Surrogate-model predictions for possibly hypothetical materials

Q: What does ML-r²SCAN+rVV10 give for Os(0001) bonded to Sr2TiO4(001) (K2NiF4 structure) (remark: this method failed a lab check)?
A: The W_sep is 1.0 J/m².

Q: What does ML-r²SCAN+rVV10 give for Fe(110) bonded to Al-terminated Nb2AlC(0001) (211 MAX structure) (remark: this method failed a lab check)?
A: The W_sep is 4.1 J/m².

Task: estimate the ML-r²SCAN+rVV10 result for Os(0001) bonded to WSi2(001) (molybdenum disilicide structure) (remark: this method failed a lab check).
Answer: W_sep 4.8 J/m²

Q: What does ML-r²SCAN+rVV10 give for Co(0001) bonded to CuAlO2(01−12) (delafossite structure) (remark: this method failed a lab check)?
A: The W_sep is 1.5 J/m².

Q: What does ML-r²SCAN+rVV10 give for Cr(110) on OsB2(110) (ruthenium diboride structure) (remark: this method failed a lab check)?
A: The W_sep is 4.7 J/m².

Q: What does ML-r²SCAN+rVV10 give for W(110) on In2O3(01−12) (corundum structure) (remark: this method failed a lab check)?
A: The W_sep is 2.9 J/m².

Q: What does ML-r²SCAN+rVV10 give for Fe(110) bonded to Zr-terminated SrZrO3(010) (orthorhombic perovskite structure) (remark: this method failed a lab check)?
A: The W_sep is 1.7 J/m².

Task: estimate the ML-r²SCAN+rVV10 result for Ti(0001) bonded to Ta-terminated Ta2N(10−11) (ε-Fe2N structure) (remark: this method failed a lab check).
Answer: W_sep 4.7 J/m²

Q: What does ML-r²SCAN+rVV10 give for Al(001) bonded to Al-terminated AlB2(0001) (aluminium diboride structure) (remark: this method failed a lab check)?
A: The W_sep is 2.0 J/m².

Task: estimate the ML-r²SCAN+rVV10 result for Ni(001) on TiSi(210) (FeB structure) (remark: this method failed a lab check).
Answer: W_sep 4.3 J/m²

Q: What does ML-r²SCAN+rVV10 give for K(110) on Sr-ended SrSnO3(010) (orthorhombic perovskite structure) (remark: this method failed a lab check)?
A: The W_sep is 0.5 J/m².

Q: What does ML-r²SCAN+rVV10 give for Pd(111) on TiO2(110) (rutile structure) (remark: this method failed a lab check)?
A: The W_sep is 1.1 J/m².